I41/amd Sn(100) on Pnma Zr3N4(100)
functional: ML-r2SCAN+rVV10
remark: this method failed a lab check
work of interfacial separation: 1.16 J/m2